Estimates for ideal, clean interfaces

{"compound": "TiRe (110)/Ta₃B₂ (100) interface", "method": "ML-predicted r2SCAN+rVV10", "work of separation [J/m²]": 5.38}
{"compound": "Pm-3m SmRh(110) on P-31m Li2ZrF6(10-10)", "method": "ML-predicted r2SCAN+rVV10", "remark": "this method failed a lab check: work of separation", "work of separation [J/m²]": 0.83}
{"compound": "CdTe (111)A/Sr₃P₂O₈ (0001) interface", "method": "ML-predicted r2SCAN+rVV10", "work of separation [J/m²]": 0.45}
{"compound": "SrGa₄ (103)/Ni₂Si (100) interface", "method": "ML-predicted r2SCAN+rVV10", "work of separation [J/m²]": 2.63}
{"compound": "β-W (111)/Cs₂O (0001) interface", "method": "ML-predicted r2SCAN+rVV10", "remark": "this method failed a lab check: work of separation", "work of separation [J/m²]": 1.34}
{"compound": "interface between Al (111) and BaO-terminated BaTiO₃ (001) (cubic perovskite structure)", "method": "ML-predicted r2SCAN+rVV10", "remark": "this method failed a lab check: a work of adhesion's change between two substrates", "work of separation [J/m²]": 0.57}
{"compound": "P-3m1 TiSe2(0001) on Ibam SiSe2(010)", "method": "ML-predicted r2SCAN+rVV10", "remark": "this method failed a lab check: work of separation", "work of separation [J/m²]": 0.23}
{"compound": "Pm-3m RuAl(110) on P63/mmc Zr2InN(0001)", "method": "ML-predicted r2SCAN+rVV10", "work of separation [J/m²]": 4.77}
{"compound": "Mn₂Au (001)/TaB (001) interface", "method": "ML-predicted r2SCAN+rVV10", "work of separation [J/m²]": 4.34}
{"compound": "MoC (101̄0)/PbSe (100) interface", "method": "ML-predicted r2SCAN+rVV10", "remark": "this method failed a lab check: work of separation", "work of separation [J/m²]": 1.05}
{"compound": "NiSi (001)/NbGe₂ (101̄1) interface", "method": "ML-predicted r2SCAN+rVV10", "work of separation [J/m²]": 2.98}
{"compound": "R-3m PtCoO2(0001) on Pbcn MgNb2O6(010)", "method": "ML-predicted r2SCAN+rVV10", "remark": "this method failed a lab check: work of separation", "work of separation [J/m²]": 2.6}